These calculated values have been blurred a little, so none is exact

{"formula": "bixbyite In2O3", "sg": "Ia-3", "case": "F on O's site next to Si on In's site", "xc": "approximate HSE06", "stabilization energy of the pair in F_O(+1) + Si_In(+1) → F_O–Si_In(+2) [eV]": 0.39}